# ML estimates for real and hypothetical materials (not simulated directly)

With ML-HSE06 + spin-orbit coupling, we obtain for In0.4375Al0.5Ga0.0625Sb/GaSb (substrate: InAs(001)) (remark: this method failed a lab check) a valence band lineup (In0.4375Al0.5Ga0.0625Sb measured from GaSb) of -0.09 eV.